formula, functional, ρ [g/cm3]
amorphous 62.1SiO2-24.2La2O3-13.7TiO2 (mol%), an ML model of a learned potential, 4.17
amorphous 58.3SiO2-19.9Al2O3-12.6La2O3-9.3SrO (mol%), an ML model of a learned potential, 3.45
amorphous Si80La20 oxynitride with 28% N, an ML model of a learned potential, 3.44
amorphous 26.3Al2O3-49.6SiO2-24.1Ta2O5 (mol%), an ML model of a learned potential, 4.08
amorphous Sb90Sc10 oxide, an ML model of a learned potential, 4.34
amorphous Si40Ti37Al23 oxide, an ML model of a learned potential, 2.89
amorphous As18Ge20Se52S10, an ML model of a learned potential, 3.89
amorphous 22.7Al2O3-33.1SiO2-30.7SrO-13.5TiO2 (mol%), an ML model of a learned potential, 3.20
amorphous Si18S51Ga31, an ML model of a learned potential, 2.89
amorphous 61Y2O3-30.5SiO2-8.5Sc2O3 (mol%), an ML model of a learned potential, 4.59
amorphous Si0.8Sr0.13Ta0.07O1.096N0.54, an ML model of a learned potential, 3.31
amorphous As27Si4Te69, an ML model of a learned potential, 5.41
amorphous Si0.91Ti0.09O1.217N0.522, an ML model of a learned potential, 2.59
amorphous 69.5SiO2-19.8Ta2O5-10.8TiO2 (mol%), an ML model of a learned potential, 3.84
amorphous Ge26Ga9S34Te31, an ML model of a learned potential, 4.25
amorphous As16Ga6Cr3Se75, an ML model of a learned potential, 4.25
amorphous Si92Sr8 oxide, an ML model of a learned potential, 2.38
amorphous Si0.57Al0.43O0.911N0.583, an ML model of a learned potential, 2.79
amorphous Ge17Si83, an ML model of a learned potential, 4.01
amorphous Al0.52Si0.48O0.87N0.58, an ML model of a learned potential, 2.84
amorphous Si0.46Y0.4Sc0.14O0.938N0.528, an ML model of a learned potential, 4.02
amorphous Y46Si31Mo23 oxynitride with 28% N, an ML model of a learned potential, 4.58
amorphous As53Ga9Te38, an ML model of a learned potential, 5.15
amorphous Si93Mg7 oxynitride with 27% N, an ML model of a learned potential, 2.53
amorphous 73.4GeO2-26.6Al2O3 (mol%), an ML model of a learned potential, 3.27
amorphous As54Ge8Se38, an ML model of a learned potential, 4.32
amorphous As50Ge11S39, an ML model of a learned potential, 3.50
amorphous Al0.44Si0.4Y0.16O1.236N0.309, an ML model of a learned potential, 3.21
amorphous Sb15Se17S68, an ML model of a learned potential, 3.15
amorphous Ge22Ga17Si5Se56, an ML model of a learned potential, 4.49
amorphous 63.9MgO-25.2Al2O3-10.9Ta2O5 (mol%), an ML model of a learned potential, 4.24
amorphous Al0.42Si0.39Y0.19O1.34N0.237, an ML model of a learned potential, 3.25